Machine-learning estimates, not calculations

Fm$\bar{3}$m Mg$_2$Sn(111)/P6$_3$/mmc WS$_2$(0001) interface; ML-r2SCAN+rVV10; work of separation (WoS): 0.5 J m-2
Pm$\bar{3}$m TiTc(100)/F$\bar{4}$3m AgI(111)B interface; ML-r2SCAN+rVV10 (remark: this method failed a lab check: work of separation); work of separation (WoS): 1.8 J m-2
Sc(0001) on Mo2N(101) (anti-anatase structure); ML-r2SCAN+rVV10 (remark: this method has passed no lab check, and failed one on pairs that react); interfacial cleavage energy: 4.4 J m-2
Pnma IrSi(101)/Fd$\bar{3}$m C(111) interface; ML-r2SCAN+rVV10 (remark: this method failed a lab check: work of separation); work of separation (WoS): 4.9 J m-2
P6$_3$/mmc Zr(0001)/P4$_2$/mnm MnO$_2$(110) interface; ML-r2SCAN+rVV10 (remark: this method failed a lab check: work of separation); work of separation (WoS): 4.6 J m-2
P4$_2$/nmc ZrO$_2$(001)/I4$_1$/a AgTcO$_4$(001) interface; ML-r2SCAN+rVV10; work of separation (WoS): 1.7 J m-2
I4/m Ti$_5$Se$_4$(100)/I4/mmm Sr$_4$P$_2$O(001) interface; ML-r2SCAN+rVV10 (remark: this method failed a lab check: work of separation); work of separation (WoS): 0.6 J m-2
Pnnm OsP$_2$(101)/Pm$\bar{3}$m BaZrO$_3$(100) interface; ML-r2SCAN+rVV10; work of separation (WoS): 1.5 J m-2
Fd$\bar{3}$m Ti$_2$C(100)/I4/mmm SrGa$_4$(112) interface; ML-r2SCAN+rVV10; work of separation (WoS): 2.4 J m-2
Pm$\bar{3}$m HfRu(110)/P4/mmm TaRu(110) interface; ML-r2SCAN+rVV10; work of separation (WoS): 5 J m-2
Fm$\bar{3}$m Cu(100)/Pm$\bar{3}$m RbCaF$_3$(110) interface; ML-r2SCAN+rVV10 (remark: this method failed a lab check: work of separation); work of separation (WoS): 0.6 J m-2
Ce(111)/Ga$_2$O$_3$(100) (β-gallia type) interface; ML-r2SCAN+rVV10 (remark: this method failed a lab check: a work of adhesion's change between two substrates); interfacial cleavage energy: 1.5 J m-2